Surrogate-model predictions for materials that may not exist (not first-principles results)

[ML-r2SCAN] LaNi2Sn [Fm-3m]: electrical resistivity at 300 K = 116 μΩ cm
[ML-r2SCAN] Na4La6B2C2Cl7 [Pm]: electrical resistivity at 300 K = 106 μΩ cm
[ML-r2SCAN] Sc12NiRhC8 [P6mm]: electrical resistivity at 300 K = 83 μΩ cm
[ML-PBEsol] NbP2Rh [Pnma]: electrical resistivity at 300 K = 51 μΩ cm
[ML-PBEsol] Ga6ON2 [Pnnm]: electrical resistivity at 300 K = 34.1 μΩ cm
[ML-r2SCAN] B3Ru5Ta6 [Cmmm]: electrical resistivity at 300 K = 61 μΩ cm
[ML-PBEsol + SOC] AuIrPt [P213]: electrical resistivity at 300 K = 35.8 μΩ cm
[ML-r2SCAN] FeRu2 [Cmcm]: electrical resistivity at 300 K = 37.3 μΩ cm
[ML-r2SCAN] Bi3Se9Tm16 [R-3m]: electrical resistivity at 300 K = 120 μΩ cm
[ML-r2SCAN] Sc2BeC2 [I4/mmm]: electrical resistivity at 300 K = 23.5 μΩ cm
[ML-r2SCAN] CuZr3O [Pm-3m]: electrical resistivity at 300 K = 59 μΩ cm
[ML-r2SCAN] SrPd4Be [Pnma]: electrical resistivity at 300 K = 11.2 μΩ cm
[ML-r2SCAN] Ge4In4Sm3 [Immm]: electrical resistivity at 300 K = 57 μΩ cm
[ML-r2SCAN] GeNi2Sn [Pbcm]: electrical resistivity at 300 K = 9.0 μΩ cm
[ML-r2SCAN] Hf2N3Sc [P63mc]: electrical resistivity at 300 K = 25.1 μΩ cm
[ML-r2SCAN] MnNbTe3As2Pd3 [P4/mmm]: electrical resistivity at 300 K = 61 μΩ cm